Estimates, from a fitted model

# ML-estimated band gap [eV]; ML-estimated enthalpy of formation from the elements [eV atom⁻¹]; ML-estimated average atomic volume [Å³]; ML-estimated static relative permittivity
Sb2TeS2 = 0.83 -0.26 27.2 110
Cd2ZnMgTe4 = 2.05 -0.64 31.8 9
AgI0.98F0.02 = 2.71 -0.32 33.4 7.3
CsCe2AgS4 = 1.96 -1.88 27.8 13
Li2MgGe = 0.88 -0.42 16.82 21
Co2NCl = 1.94 -0.34 13.83 9
ZnHg3O2Br4 = 2.52 -0.80 25.6 10
CoFeO3 = 1.49 -1.52 9.50 18
PrNaSiS4 = 3.46 -1.61 23.3 12
Sr2CSe2O6 (Pnma) = 4.28 -1.98 15.40 8
Cu4Lu2Ca3Br2O9 = 1.51 -2.32 14.16 13
CuBaYSe3 = 2.01 -1.80 25.6 14
SnRe1.7Sb0.3O6 (C2/c) = 1.71 -1.71 12.33 18
Se0.6S0.4Cl4 = 2.81 -0.42 27.1 5.3
Bi9MoNbCs4S21 = 1.32 -0.65 28.3 38
Co4K14O11 = 1.51 -1.42 20.2 9